Surrogate-model predictions

crystal & space group & case & theory & remark & result \\
\hline
SiC & F$\bar{4}$3m & migration of the Li$_{C}$–V$_{C}$ pair, 3C, q = +1 & estimated DFT-r2SCAN & - & migration barrier 4.79 eV \\
ferroelectric orthorhombic HfO$_2$ & - & hafnium-site lutetium adjacent to hafnium-site tungsten & ML-predicted DFT-HSE06 & - & E$_{bind}$ (positive if bound) for Fermi level at the conduction band minimum -0.57 eV \\
ZrO$_2$ & P2$_1$/c & Ru$_{i}$ diffusion, monoclinic, q = 0 & surrogate DFT-r2SCAN & - & migration barrier 2.57 eV \\
α-Al2O3 & R-3c & Mo on Al's site next to interstitial Cu & surrogate DFT-HSE06 & shallow levels aren't counted & ε(3+/2+) − E$_v$ 2.2 eV \\